# Neural-network predictions for real and hypothetical materials

ML-r2SCAN+rVV10 gives melt-quenched amorphous indium-tantalum-arsenic (54 at.% In, 21 at.% Ta and 25 at.% As) (remark: a learned potential made the glass) an E of 58 GPa. ML-r2SCAN+rVV10 gives Pd2O(SO4) (space group Cmce) an electron effective mass m* of 1.7 m_e.